Estimates from a network trained on simulations (not simulated directly).

When Rb₂CsTmCl₆ (space group Fm3̄m) is calculated with ML-r2SCAN+rVV10 shifted to the HSE06 gap, the RI (long-wavelength limit) is 1.59.